Approximate values from a learned model for materials that may not exist (not simulated directly):

## Na3ZnC2O6F [Fd-3]
ML-r²SCAN+U and HSE06 results
ε_∞: 2.29

## BaSnO3/Ba0.5Pb0.5SnO3 heterojunction, coherently strained to (001)-oriented NdScO3
an ML model of a dielectric-dependent hybrid+SOC results
remark: this method failed a lab check
valence-band offset (BaSnO3 minus Ba0.5Pb0.5SnO3): -0.62 eV

## Fe2ScSbS5 [P21/c], S on Sc's site, in the growth that favours it most
ML-r²SCAN+rVV10 with HSE06 band edges results
remark: further charges may be stable
defect formation energy at mid-gap: 1.65 eV

## LiGa2 [P63/mmc]
ML-r2SCAN results
bulk resistivity at room temperature: 17.4 μΩ-cm

## InAgGeTe4 [I-4], In-site Mg
ML-r²SCAN+rVV10 with HSE06 band edges results
remark: further charges may be stable
transition level ε(0/-) measured from the VBM: 0.02 eV

## cubic YSe(100)/body-centered cubic Mo(110)
ML-r²SCAN+rVV10 results
remark: this method failed a lab check
work per unit area to separate the interface into two free surfaces: 2.12 J/m^2

## HfTi11C6 [P4/nmm], (001) surface
ML-r2SCAN results
WF: 3.70 eV

## La2Sn5 deposited on diamond(001)
ML-r²SCAN with HSE06 band edges results
remark: this method failed a lab check
n-type Schottky barrier: 4.45 eV

## Zr [Im-3m], isolated Sn solute atom
ML-r2SCAN results
solution energy referenced to the solute's elemental chemical potential: -1.39 eV

## thortveitite-structured Y2Si2O7(111)–Ru(0001) interface
ML-r²SCAN+rVV10 with HSE06 band edges results
n-type Schottky barrier: 2.48 eV

## PdLaAsO (01-12) [R-3m]
ML-r2SCAN results
specific surface energy: 0.80 J/m^2

## TaV2W3 [P4/mmm], (111) surface
ML-r2SCAN results
WF: 4.51 eV

## bilayer LuAsS4
ML-r²SCAN+rVV10 results
remark: this method failed a lab check
energy per unit area required to separate the layers: 0.239 J/m^2

## NiF2 [R-3m], Ni interstitial migration, ion charge: 2, path: the easiest
ML-r²SCAN+U+rVV10 on a learned potential's paths results
E_m: 1.43 eV

## HfPt2Ge (10-10) [P63/mmc]
ML-r2SCAN results
specific surface energy: 1.67 J/m^2

## Nb3Te deposited on GaN(0001)
ML-r²SCAN with HSE06 band edges results
remark: this method failed a lab check
n-type Schottky barrier: 0.64 eV

## Na4BaBr6 [Cmcm], at 300 K
ML-r²SCAN+rVV10 results
lattice thermal conductivity κ_l in the absence of isotopic disorder: 0.70 W/mK

## Ga2AuNb3 [R-3c]
ML-r2SCAN results
predicted bandgap: 0.00 eV

## Ti4RuGe [P21/m]
ML-r2SCAN results
formation energy per atom: -0.49 eV/atom

## TaTe2 deposited on GaN(10-10)
ML-r²SCAN with HSE06 band edges results
remark: this method failed a lab check
n-type Schottky barrier: 1.03 eV

## Ru3Cr electrode on a-Al2O3
ML-r2SCAN results
remark: a learned potential made the glass
unrelaxed work of separation: 1.77 J/m^2

## PtIn2 deposited on H-terminated diamond(111)
ML-r²SCAN with HSE06 band edges results
remark: this method failed a lab check
n-type Schottky barrier: 4.76 eV

## LaCoIrPd2 [I-4m2]
ML-HSE06 results
predicted bandgap: 0.00 eV

## MoNa2F5 [C2/c]
ML-r²SCAN+U results
conduction-band effective mass: 0.83 m0